Crystal; Symmetry; Case; Method; Remark; Result
Rb3NaSb2O7; C2/m; -; ML-r2SCAN; -; CBM effective mass 0.48 m_e
Ta2In4SiSnTe8; P4/mmm; -; ML-r2SCAN+rVV10; -; shear modulus of elasticity 22.8 GPa
BiS12Sb7; C2/m; Bi_i, in the growth that favours it most; ML-r2SCAN+rVV10 with HSE06 band edges; further charges may be stable; defect formation energy E^f for a mid-gap Fermi level 0.71 eV
interface of ZnSeTe (Te fraction 0.5625) with InAlAs (In fraction 0.5625), coherently strained to (001)-oriented InAs0.25P0.75; -; -; ML-HSE06 with spin–orbit coupling; this method failed a lab check; barrier height for holes going from ZnSe0.4375Te0.5625 to In0.5625Al0.4375As -0.08 eV